Compound & Method & ΔG_seg at grain boundaries [eV] \\
\hline
tantalum containing dissolved bismuth at 400 kelvin & ML-DFT-r2SCAN & -0.77 \\
palladium containing dissolved osmium at 400 kelvin & ML-DFT-r2SCAN & -0.20 \\